- Sr2ScMoO6 (P21/c): ML-r2SCAN+U predicted aV (lowest direct gap) 0.92 eV
- RaSrOTe (C2/c): ML-r2SCAN+rVV10 predicted aV (lowest direct gap) 0.79 eV
- LiSiF5 (C2/c): ML-r²SCAN predicted aV (lowest direct gap) -4.34 eV
- Gd3NiGaS7 (P63): ML-r²SCAN predicted aV (lowest direct gap) 0.90 eV